| Compound | Symmetry | System | Theory | Remark | Result |
|---|---|---|---|---|---|
| Nb₂Se/SiGe(100) | - | - | ML-r2SCAN | - | interfacial energy 0.59 J/m2 |
| Hf7Ge2N10 | P-3m1 | (0001) surface | ML-r2SCAN | - | E_vac − E_F 4.93 eV |
| AgErHf₂Ra₂Te₈ | Pnma, No. 62 | temperature: 300 | ML-r2SCAN | - | average lattice thermal conductivity κ_L at room temperature without isotope scattering (Boltzmann transport equation, r2SCAN) 0.63 W/m-K |
| BH₆O₆Tl₃ | R3̄c, No. 167 | (112̄0) face, from the bulk band edges | ML-HSE06 | - | E_vac − E_VBM 5.87 eV |
| SrZnIn4Sn2B4N12 | P21 | - | ML-r2SCAN+rVV10 | - | hole effective mass m_p* 2.29 m_0 |
| ordered Cs₀.₅Rb₁.₅S | R3m, No. 160 | (202̄5) face | ML-r2SCAN | - | E_vac − E_VBM 2.54 eV |
| Li3S2 | R-3 | (01-12) surface | ML-r2SCAN+rVV10 | - | E_vac − E_VBM 4.73 eV |
| O₂Si | C2/c, No. 15 | Sb interstitial defect | an ML model of the study of a defect (r2SCAN, against HSE06's band edges) | further charges may be stable | defect formation energy for a midgap Fermi level, minimized over the allowed atomic chemical potentials 5.23 eV |